# A fitted model's guesses for possibly hypothetical materials (not calculations)

- SiGe3 with an a-Ti0.7Si0.3O2 overlayer: ML-r²SCAN with hybrid band edges (remark: a learned potential made the glass; this method failed a lab check) electron barrier 1.2 eV
- monoclinic Ir3O5 (C2/c), neutral O vacancy defect, O-rich: ML-DFT-r2SCAN formation energy 3.2 eV
- triclinic NiCeNa2F8 (P-1), at 300 K: ML-r²SCAN+U isotopically pure lattice thermal conductivity 1.4 W/(m K)
- orthorhombic IrMnEr (Imma), (211)-oriented surface: ML-DFT-r2SCAN surface energy 1.8 J/m2
- LaAlxLu1−xO3 (x = 0.5)/LaGaO3 heterojunction on a (001) PbHfO3 substrate: an ML model of a dielectric-dependent hybrid+SOC (remark: this method failed a lab check) electron barrier from the first layer into the second -1.4 eV
- tetragonal CuLaBN (P4/nmm): ML-DFT-r2SCAN shear modulus 67 GPa
- orthorhombic Bi4TaSr4BO14 (P212121): ML-r²SCAN+rVV10 mean electron effective mass 0.8 m_e
- tetragonal Zn5IrSr (P4/mmm), (111)-oriented surface: ML-DFT-r2SCAN work function 3.2 eV
- Tl(0001)/single-layer BiOCl contact: ML-r²SCAN+rVV10 with HSE06 band edges (remark: this method failed a lab check) electron barrier -0.4 eV
- Pm-3m Rb3AuO(100) on Fd-3m Si(110): ML-r²SCAN+rVV10 with HSE06 band edges valence offset (film less substrate) -0.4 eV
- orthorhombic Ga3NbSc3 (Cmcm): ML-DFT-r2SCAN formation energy -0.5 eV/atom
- tetragonal Ti2La2RbSbO10 (P4mm): ML-DFT-r2SCAN estimated band gap 2.4 eV
- hexagonal Hf5Ge3 (P63/mcm): ML-DFT-r2SCAN estimated band gap 0.0 eV
- cubic MgAgPt6 (Fm-3m): ML-DFT-r2SCAN estimated band gap 0.0 eV
- P63/mmc Ti(0001) on F-43m NbFeSb(110): ML-r²SCAN+rVV10 (remark: this method failed a lab check) work of separation 4.2 J/m²
- YB2(11-20) on top of PbS(100): ML-r²SCAN+rVV10 with HSE06 band edges (remark: this method failed a lab check) electron barrier -0.2 eV